Properties predicted by machine learning for possibly hypothetical materials.

K3TeO4Cl (P-43m) | ML-r2SCAN + SOC | valence-band spin splitting 0.00 meV
Li13As4N10Cl3 (P32) | ML-DFT-HSE06 | estimated smallest direct gap 4.30 eV
Sr3Y2UO9 (P-3m1) | ML-r2SCAN + SOC | valence-band spin splitting 0.00 meV
Y4Mg2AgAu (R-3m) | ML-DFT-r2SCAN | luminous transmittance of a 10 nm thick film 34.0 %